Surrogate-model predictions

Task: estimate the estimated r2SCAN meta-GGA result for Br diffusing interstitially in boron nitride (F-43m, No. 216) (zinc-blende, 1+ charge state).
Answer: migration barrier 2.75 eV

Task: estimate the ML-predicted HSE06 hybrid DFT result for the Cd_Al-Mg_Al complex in θ-aluminum oxide (C2/m, No. 12).
Answer: binding energy (positive if they attract) (Cd_Al(0) + Mg_Al(0) → Cd_Al–Mg_Al(0)) 0.5 eV

Task: estimate the ML-estimated HSE06 hybrid DFT result for Ti migration by the interstitial mechanism in WSe2 (P63/mmc) (bulk 2H, charge 0).
Answer: migration barrier 1.58 eV

Task: estimate the ML-HSE06 hybrid DFT result for the Ag_Si-F_Si complex in silicon.
Answer: binding energy (positive if they attract) (Ag_Si(-1) + F_Si(0) → Ag_Si–F_Si(-1)) 2.7 eV

Q: What does ML-HSE06 hybrid DFT give for Sc on In's site next to interstitial Mn in bixbyite In2O3 (Ia-3) (remark: shallow levels aren't counted)?
A: The transition level above valence band (+4/+3) is 0.61 eV.

Q: What does ML-HSE06 hybrid DFT give for the Si_O-Na_i complex in monoclinic hafnia (P2_1/c, No. 14) (remark: shallow levels aren't counted)?
A: The transition level above valence band (+7/+5) is 1.78 eV.

Q: What does ML-predicted HSE06 hybrid DFT give for the As_Si-Bi_Si complex in 4H-silicon carbide?
A: The binding energy (positive if they attract) (As_Si(+1) + Bi_Si(+1) → As_Si–Bi_Si(+2)) is -0.44 eV.

Q: What does estimated HSE06 hybrid DFT give for the As_O-H_i complex in hexagonal lanthana (P-3m1, No. 164) (remark: shallow levels aren't counted)?
A: The transition level above valence band (+4/+2) is 1.84 eV.

Task: estimate the estimated HSE06 hybrid DFT result for the Si_In-V_Zn complex in IGZO (P2/m, No. 10) (alloy in an ordered configuration) (remark: shallow levels aren't counted).
Answer: transition level below conduction band (+2/-1) 2.02 eV

Task: estimate the ML-predicted HSE06 hybrid DFT result for Ag on Zn's site next to interstitial Fe in wurtzite ZnO (P63mc) (remark: shallow levels aren't counted).
Answer: transition level above valence band (+2/+1) 0.74 eV

Q: What does surrogate r2SCAN meta-GGA give for He diffusing interstitially in zirconium dioxide (P4_2/nmc, No. 137) (tetragonal, neutral charge state)?
A: The migration barrier is 1.22 eV.

Task: estimate the estimated HSE06 hybrid DFT result for interstitial Cr next to interstitial Na in Si2N2O (Cmc21).
Answer: binding energy (positive if they attract) (between neutral defects) 1.38 eV

Q: What does surrogate HSE06 hybrid DFT give for the Ga_Ti-Sn_Ti complex in rutile titanium dioxide?
A: The binding energy (positive if they attract) (Ga_Ti(-1) + Sn_Ti(0) → Ga_Ti–Sn_Ti(-1)) is -0.05 eV.

Q: What does estimated r2SCAN meta-GGA give for S diffusing interstitially in scandia (Ia-3, No. 206) (bixbyite, 2+ charge state)?
A: The migration barrier is 1.68 eV.

Q: What does surrogate HSE06 hybrid DFT give for the Mn_Al-V_N complex in aluminum nitride?
A: The binding energy (positive if they attract) (Mn_Al(-1) + v_N(+1) → Mn_Al–v_N(0)) is 1.52 eV.

Task: estimate the estimated HSE06 hybrid DFT result for Be on Ge's site next to Pt on Ge's site in diamond-cubic Ge (Fd-3m).
Answer: binding energy (positive if they attract) (Be_Ge(-2) + Pt_Ge(+1) → Be_Ge–Pt_Ge(-1)) 0.72 eV

Q: What does ML-estimated r2SCAN meta-GGA give for Hf diffusing interstitially in boron arsenide (F-43m, No. 216) (zinc-blende, 4+ charge state)?
A: The migration barrier is 2.9 eV.

Q: What does surrogate HSE06 hybrid DFT give for the N_O-Cu_i complex in rutile tin dioxide (P4_2/mnm, No. 136)?
A: The binding energy (positive if they attract) (between neutral defects) is 1.49 eV.

Q: What does surrogate HSE06 hybrid DFT give for the V_Si-Ge_i complex in zinc-blende Si0.5Ge0.5 (alloy in an ordered configuration)?
A: The binding energy (positive if they attract) (v_Si(-1) + Ge_i(0) → v_Si–Ge_i(-1)) is 2.7 eV.

Q: What does ML-estimated HSE06 hybrid DFT give for the Cl_N-Sb_Ga complex in gallium nitride?
A: The binding energy (positive if they attract) (between neutral defects) is 0.73 eV.

Task: estimate the surrogate HSE06 hybrid DFT result for a vacancy of N next to a vacancy of Si in β-Si3N4 (P63/m) (remark: shallow levels aren't counted).
Answer: transition level above valence band (0/-1) 1.26 eV

Task: estimate the ML-predicted HSE06 hybrid DFT result for the Mg_Mo-Re_Mo complex in molybdenite (molybdenum disulphide) (P6_3/mmc, No. 194) (remark: shallow levels aren't counted).
Answer: transition level above valence band (-2/-3) 1.44 eV

Q: What does estimated HSE06 hybrid DFT give for Zn on Ga's site next to Zn on Ga's site in zinc-blende GaP (F-43m)?
A: The binding energy (positive if they attract) (between neutral defects) is 0.04 eV.

Task: estimate the ML-estimated HSE06 hybrid DFT result for N on P's site next to interstitial Fe in zinc-blende InP (F-43m).
Answer: binding energy (positive if they attract) (N_P(0) + Fe_i(+2) → N_P–Fe_i(+2)) 0.25 eV

Task: estimate the estimated HSE06 hybrid DFT result for C on Al's site next to Li on Al's site in rhombohedral LaAlO3 (R-3c).
Answer: binding energy (positive if they attract) (Fermi level at the valence band's top) 0.03 eV

Q: What does ML-predicted HSE06 hybrid DFT give for the Sb_C-Cl_i complex in carbon (Fd-3m, No. 227) (remark: shallow levels aren't counted)?
A: The transition level above valence band (+2/+1) is 1.74 eV.

Q: What does ML-predicted HSE06 hybrid DFT give for N on O's site next to interstitial Li in cubic Y2O3 (Ia-3)?
A: The binding energy (positive if they attract) (N_O(-1) + Li_i(+1) → N_O–Li_i(0)) is 0.58 eV.

Q: What does ML-estimated HSE06 hybrid DFT give for P diffusing interstitially in cadmium telluride (1- charge state)?
A: The migration barrier is 0.82 eV.